Estimates for ideal, clean interfaces

HgIn(11-20) (R-3m) on a RuAl(110) (Pm-3m) substrate was studied in surrogate r2SCAN+rVV10, where its work of separation equals 2.44 J/m².

Within surrogate r2SCAN+rVV10, TaO2(100) (P42/mnm) on a K(110) (Im-3m) substrate is found to have a work of separation of 1.11 J/m².

Within surrogate r2SCAN+rVV10, Cr5B3(101) (I4/mcm) on a PrMg(110) (Pm-3m) substrate is found to have a work of separation of 3.43 J/m².

Pnma ThSe2(101) on Pm-3m CsBr(110) was studied in surrogate r2SCAN+rVV10, where its work of separation equals 0.19 J/m².

Within surrogate r2SCAN+rVV10, Hf3Ge2(110) (P4/mbm) on a MgI2(0001) (P-3m1) substrate (remark: this method failed a lab check: work of separation) is found to have a work of separation of 0.34 J/m².

Within surrogate r2SCAN+rVV10, CoPt(100) (P4/mmm) on a Zr5Al3C(0001) (P63/mcm) substrate is found to have a work of separation of 4.44 J/m².

Within surrogate r2SCAN+rVV10, NbRuSb(100) (F-43m) on an AlInAs2(001) (P-4m2) [zincblende (100)] substrate is found to have a work of separation of 2.11 J/m².

Within surrogate r2SCAN+rVV10, Fm-3m ThGe(100) on Pm-3n Nb3Te(100) is found to have a work of separation of 2.52 J/m².

Within surrogate r2SCAN+rVV10, Pr(0001) (P63/mmc) on a Nb3Sn(111) (Pm-3n) substrate is found to have a work of separation of 2.7 J/m².

AlP(100) (F-43m) on a NaMgF3(101) (Pnma) substrate was studied in surrogate r2SCAN+rVV10, where its work of separation equals 1.18 J/m².

NbIr(100) (P4/mmm) on a KInTe2(211) (I4/mcm) substrate was studied in surrogate r2SCAN+rVV10 (remark: this method failed a lab check: work of separation), where its work of separation equals 2.12 J/m².

ZrO2(110) (Fm-3m) on a Ge2ON2(110) (Cmc21) substrate was studied in surrogate r2SCAN+rVV10, where its work of separation equals 2.22 J/m².

Pnma AlO2H(100) on F-43m SiGe(110) was studied in surrogate r2SCAN+rVV10, where its work of separation equals 0.3 J/m².

Pt2Si(112) (I4/mmm) on a ScSi(111) (Cmcm) substrate was studied in surrogate r2SCAN+rVV10, where its work of separation equals 2.85 J/m².

Within surrogate r2SCAN+rVV10, F-43m GaP(110) on Pnma GdScO3(110) is found to have a work of separation of 0.99 J/m².

Within surrogate r2SCAN+rVV10, CuS2(100) (Pa-3) on a ScSe(100) (Fm-3m) substrate is found to have a work of separation of 1.98 J/m².

Within surrogate r2SCAN+rVV10, Au(111) (Fm-3m) on a Cu3Au(100) (Pm-3m) substrate is found to have a work of separation of 3.28 J/m².

Within surrogate r2SCAN+rVV10, Fm-3m Th(110) on Pnma Ca2Si(011) (remark: this method failed a lab check: work of separation) is found to have a work of separation of 1.31 J/m².

SrPd2(110) (Fd-3m) on a HfSe2(0001) (P-3m1) substrate was studied in surrogate r2SCAN+rVV10 (remark: this method failed a lab check: work of separation), where its work of separation equals 1.22 J/m².

Within surrogate r2SCAN+rVV10, Fd-3m NdMg2(111) on R-3 CrCl3(0001) (remark: this method failed a lab check: work of separation) is found to have a work of separation of 1.06 J/m².

Within surrogate r2SCAN+rVV10, R-3m KErS2(0001) on F-43m AlAs(110) is found to have a work of separation of 0.22 J/m².

Within surrogate r2SCAN+rVV10, I41/amd YPO4(100) on P42/mnm MgF2(100) is found to have a work of separation of 0.83 J/m².

Within surrogate r2SCAN+rVV10, Na3OCl(100) (Pm-3m) on a CuPN2(101) (I-42d) substrate is found to have a work of separation of 1.85 J/m².

Ca3SnO(110) (Pm-3m) on a TlI(010) (Cmcm) substrate was studied in surrogate r2SCAN+rVV10, where its work of separation equals 0.68 J/m².